# Neural-network predictions for possibly hypothetical materials

SrTi₂O₅ (space group C2) | ML-DFT-r2SCAN | hole mass: 2.76 m_e
Gd2MnNiO6 (space group R-3) | ML-r²SCAN+U | hole mass: 1.16 m_e
HfSiAs₆H₂₆Pt₂₀O₁₆ (space group P1̄) | ML-r²SCAN+rVV10 | hole mass: 1.36 m_e
V₃BO₆ (space group Pnma) | ML-r²SCAN+U | hole mass: 6.5 m_e
Ba₇H₁₂F₂ (space group P6̄) | ML-DFT-r2SCAN | hole mass: 4.0 m_e
La3Ti5Mo2PO22 (space group C2/c) | ML-DFT-r2SCAN | hole mass: 12.3 m_e
Cs₂NaInBi₂ (space group Ibam) | ML-r²SCAN+rVV10 | hole mass: 0.81 m_e
C₁₅H₈CuCl₂FO (space group Pc) | ML-r²SCAN+rVV10 | hole mass: 6.8 m_e
C16H18N2O9 (space group R-3c) | ML-r²SCAN+rVV10 | hole mass: 11.7 m_e
Fr4YNp2Sc3Te12 (space group Cm) | ML-r²SCAN+rVV10 | hole mass: 1.12 m_e
SnAsF₅ (space group P1̄) | ML-DFT-r2SCAN | hole mass: 3.09 m_e
La2Ag2O2TeS (space group P-42c) | ML-r²SCAN+U | hole mass: 0.67 m_e